MgNiSn$_2$ (space group #63) | ML-DFT-r2SCAN | plasma frequency: 4.94 eV
SrCu$_2$In$_2$ (space group #15) | ML-DFT-r2SCAN | plasma frequency: 3.89 eV
SrTi$_2$Zn$_{10}$ (space group #69) | ML-DFT-r2SCAN | plasma frequency: 3.21 eV
La$_{12}$Mg$_3$Cu$_6$Ag$_4$Pd$_2$ (space group #147) | ML-DFT-r2SCAN | plasma frequency: 2.08 eV
Ta$_5$Nb$_3$SiMo$_9$W$_4$ (space group #127) | ML-DFT-r2SCAN | plasma frequency: 4.72 eV
ZrCo$_2$Be$_2$ (space group #12) | ML-DFT-r2SCAN | plasma frequency: 2.98 eV
ZnTiRh$_6$ (space group #123) | ML-DFT-r2SCAN | plasma frequency: 5.26 eV
Nd$_2$Ni$_2$In (space group #65) | ML-DFT-r2SCAN | plasma frequency: 4.08 eV